Surrogate-model predictions

* orthorhombic Pd₃B(010) on hexagonal AlN(112̄0): ML-estimated r2SCAN+rVV10 (remark: this method failed a lab check: work of separation) work of separation 2.22 J/m²
* hexagonal La(0001) on rhombohedral RbNdO₂(0001): ML-estimated r2SCAN+rVV10 (remark: this method failed a lab check: work of separation) work of separation 0.35 J/m²
* body-centered cubic Mo(111) on rhombohedral PdCoO₂(0001): ML-estimated r2SCAN+rVV10 work of separation 5.2 J/m²
* hexagonal WC(101̄0) on wurtzite CuI(0001)B: ML-estimated r2SCAN+rVV10 (remark: this method failed a lab check: work of separation) work of separation 0.41 J/m²